Machine-learning estimates, not calculations

tin(IV) oxide (space group P42/mnm), vacancy-mediated Ba diffusion on the Sn sublattice, rutile, q=-6 by ML-DFT (r2SCAN) -> migration barrier 3.01 eV
germanium-I, Cu-Sn pair (Cu(i)–Sn(Ge)) by surrogate hybrid DFT (HSE06) -> binding energy of the complex (p-type limit, EF = Ev, positive means attraction) 0 eV
diamond cubic elemental silicon (space group Fd-3m), O-Cu pair (O(i)–Cu(i)) by ML-predicted hybrid DFT (HSE06) (remark: shallow levels aren't counted) -> ε(0/1+) − Ev 1.07 eV
zinc-blende CdTe (space group F-43m), Re on Cd's site next to Se on Te's site by estimated hybrid DFT (HSE06) -> binding energy of the complex (Re(Cd)¹⁺ + Se(Te)⁰ ⇌ (Re(Cd)–Se(Te))¹⁺, positive means attraction) 0.1 eV
wurtzite aluminium nitride, vanadium at an interstitial site neighboring a missing Al atom by ML-estimated hybrid DFT (HSE06) -> binding energy of the complex (neutral defects, positive means attraction) 8.2 eV
ordered Hf0.5Zr0.5O2 (space group Pc), P interstitial migration, ordered ferroelectric, q=+3 by ML-estimated DFT (r2SCAN) -> migration barrier 1.42 eV
monoclinic HfO2 (space group P21/c), Ti on Hf's site next to interstitial Mn by ML-hybrid DFT (HSE06) (remark: shallow levels aren't counted) -> Ec − ε(0/1+) 2.34 eV
cubic diamond (carbon), K-Sn pair (K(i)–Sn(C)) by surrogate hybrid DFT (HSE06) -> binding energy of the complex (neutral defects, positive means attraction) -0.07 eV